compound	symmetry	theory	shear modulus μ [GPa]
orthorhombic BaZn4Cd3Sn8O24	Pna2_1	ML-DFT-r2SCAN	69
tetragonal CrRh2Sn	P4/mmm	ML-DFT-r2SCAN	85